Machine-learning estimates, not calculations

{"formula": "cubic ErSb(100) with a cubic ZrRh3(110) overlayer", "xc": "surrogate r2SCAN+rVV10", "work of separation [J/m²]": 2.95}
{"formula": "orthorhombic AuSn4(010) with a cubic LiZn(100) overlayer", "xc": "surrogate r2SCAN+rVV10", "work of separation [J/m²]": 1.55}
{"formula": "perovskite YScO3(110) with a tetragonal TiAl(101) overlayer", "xc": "surrogate r2SCAN+rVV10", "remark": "this method failed a lab check: work of separation", "work of separation [J/m²]": 2.09}
{"formula": "orthorhombic Cu2CdGeS4(110) with an orthorhombic Na2PtO2(011) overlayer", "xc": "surrogate r2SCAN+rVV10", "work of separation [J/m²]": 0.64}
{"formula": "trigonal Sc2C(0001) with a D0a TaNi3(001) overlayer", "xc": "surrogate r2SCAN+rVV10", "work of separation [J/m²]": 3.84}
{"formula": "hexagonal Ta2GaC(0001) with a C15 ScNi2(110) overlayer", "xc": "surrogate r2SCAN+rVV10", "work of separation [J/m²]": 4.87}
{"formula": "cubic Ca3SnO(110) with a cubic InSb(110) overlayer", "xc": "surrogate r2SCAN+rVV10", "work of separation [J/m²]": 1.27}
{"formula": "orthorhombic BaZnF4(010) with a tetragonal Cu2ZnSiTe4(110) overlayer", "xc": "surrogate r2SCAN+rVV10", "work of separation [J/m²]": 0.37}
{"formula": "CsCl-type YbIn(111) with a cubic PtSn2(111) overlayer", "xc": "surrogate r2SCAN+rVV10", "work of separation [J/m²]": 1.67}
{"formula": "PbFCl-type LaSF(001) with a tetragonal NbP(001) overlayer", "xc": "surrogate r2SCAN+rVV10", "remark": "this method failed a lab check: work of separation", "work of separation [J/m²]": 2.23}
{"formula": "trigonal CaIr2P2(10-10) with a C15 ScNi2(100) overlayer", "xc": "surrogate r2SCAN+rVV10", "remark": "this method failed a lab check: work of separation", "work of separation [J/m²]": 3.27}
{"formula": "rhombohedral KDyS2(10-14) with a C15 ScNi2(111) overlayer", "xc": "surrogate r2SCAN+rVV10", "remark": "this method failed a lab check: work of separation", "work of separation [J/m²]": 1.45}